Surrogate-model predictions

- wurtzite BeO (space group P63mc), Sc on Be's site next to Ti on Be's site: ML-HSE06 (remark: shallow levels aren't counted) ε(0/-1) above the valence band maximum 7.45 eV
- 4H-SiC, Zn at a site normally held by Si and substitutional O on the C site on neighbouring sites: estimated HSE06 (remark: shallow levels aren't counted) ε(+1/0) above the valence band maximum 0.04 eV
- wurtzite GaN, nearest-neighbor pair of a missing nitrogen atom and a phosphorus atom occupying a gallium site: estimated HSE06 (remark: shallow levels aren't counted) 0/-1 charge-state transition energy above the VBM 3.14 eV
- monoclinic ZrO2 (space group P21/c), Ca_Zr substitutional defect directly beside substitutional B on the Zr site: estimated HSE06 (remark: shallow levels aren't counted) transition level above valence band (0/-1) 1.01 eV